Output of a DFT surrogate for known or invented materials

With ML-r²SCAN+rVV10, we obtain for Fm-3m PbS(100) on P-6m2 WC(10-10) (remark: this method failed a lab check) a work of separation of 0.98 J/m².